These calculated values have been blurred a little, so none is exact

When the vacancy-scandium pair (V(O)–Sc(Hf)) in polar orthorhombic HfO2 (No. 29) is calculated with approximate hybrid DFT (HSE06), the E_bind (> 0 is attractive) for Sc(Hf)[0] + V(O)[+2] ⇌ (Sc(Hf)–V(O))[+2] is 0.27 eV.